Machine-learning estimates, not calculations

estimated HSE06 run on HfZrO4 (Pc), nearest-neighbour configuration of Ti at a site normally held by Hf and Ca at a site normally held by Hf, an ordered alloy (remark: shallow levels aren't counted) finished: 0/-2 charge-state transition energy above the VBM = 1.23 eV